Surrogate-model predictions

4H-SiC (P63mc), Ca on Si's site next to S on C's site by ML-estimated HSE06 -> pair binding energy for a Fermi level at the conduction band's bottom 1.62 eV
wurtzite AlN, Al on N's site next to a vacancy of Al by ML-HSE06 (remark: shallow levels aren't counted) -> energy of the -2/-3 transition below the conduction band bottom 0.64 eV
diamond cubic Si, nearest-neighbor pair of a sodium interstitial and bromine replacing a silicon atom by ML-estimated HSE06 (remark: shallow levels aren't counted) -> energy of the +2/+1 transition below the conduction band bottom 0.62 eV
β-Si3N4, nearest-neighbor pair of Mg at a Si site and Ba substituting for Si by surrogate HSE06 (remark: shallow levels aren't counted) -> +2/+1 level relative to the VBM 0.02 eV
zircon-type HfSiO4, one Na atom in an interstitial position as a nearest neighbour of substitutional Ge on the Si site by ML-HSE06 -> neutral binding energy 1.07 eV
monoclinic HfO2 (P21/c), Ba on Hf's site next to Si on O's site by estimated HSE06 -> binding energy (Fermi level at mid-gap) 3.42 eV
θ-Al2O3, substitutional As on the Al site as a nearest neighbour of one H atom in an interstitial position by ML-estimated HSE06 (remark: shallow levels aren't counted) -> transition level below conduction band (+1/-1) 2.19 eV
diamond, Ga substituting for C beside Au replacing a C atom by estimated HSE06 -> pair binding energy (Au_C(0) + Ga_C(0) → Au_C–Ga_C(0)) 4.11 eV